Estimated by a model fitted to DFT

estimated r2SCAN+rVV10 predicts that a film of tetragonal Zr3Si(100) on tetragonal TiAl(001) has a work per unit area to separate the interface into two free surfaces of 3.9 J/m2.
estimated r2SCAN+rVV10 predicts that a film of orthorhombic PtGe2(110) on rhombohedral PtCoO2(0001) has a work per unit area to separate the interface into two free surfaces of 4.25 J/m2.